compound; symmetry; case; functional; remark; result
IrPtFe4; F222; -; ML-r2SCAN; -; shear modulus 73 GPa
tetragonal TmAgTe₂; -; (101) slab; ML-r2SCAN+rVV10; 4f levels left out; ionization energy 5.3 eV